ML-r²SCAN predicts that Y$_{2}$In$_{4}$Cu$_{2}$B (I4/mmm) has an intensity reflection coefficient at 550 nm of 57.6 %.